crystal  symmetry  system  theory  remark  result
cubic InSb(110) with a cubic LaPd3(111) overlayer  -  -  ML-r²SCAN+rVV10  this method failed a lab check  ideal work of separation 1.7 J/m2
Gd6C3W5  C2/m  -  ML-DFT (r2SCAN)  -  bulk elastic modulus 110 GPa
Zn4Ga2Fe6Ni3PtRh2  Cmmm  -  ML-DFT (r2SCAN)  -  shear modulus of elasticity 66 GPa
ScMnAsN  R3  (0001) surface  ML-DFT (r2SCAN)  -  surface energy 1.1 J/m2
Ba3Lu4Mg3O12  I4/mmm  neutral Lu vacancy (VLu), Lu-rich growth conditions  ML-DFT (r2SCAN)  -  energy of formation 12.4 eV
Nb3Ga2 deposited on ZnSe(001)  -  -  ML-DFT (r2SCAN)  -  interfacial energy σ 0.8 J/m2
Ti2Ir  I4/mmm  (1 0 0) surface  ML-DFT (r2SCAN)  -  E_vac − E_F 3.7 eV
CaAgSnHg2BSe6  Cc  Se vacancy (VSe)  ML-DD-RSH-CAM  further charges may be stable  acceptor ionization energy (1−/0) 1.4 eV
amorphous Sn71In19W10 oxide  -  -  ML-r²SCAN+rVV10  a learned potential made the glass  energy of formation from the elements -1.8 eV/atom
LaFe3  R-3m  (10-14) surface  ML-DFT (r2SCAN)  -  E_vac − E_F 2.9 eV
Hf5Ti20N17  P-31m  (2-1-12) surface  ML-DFT-PBEsol  -  E_vac − E_F 3.4 eV
BiW on amorphous HfO2 with 2 O/nm² between them  -  -  ML-DFT (r2SCAN)  a learned potential made the glass; this method failed a lab check  effective gate work function φ_m,eff 4.5 eV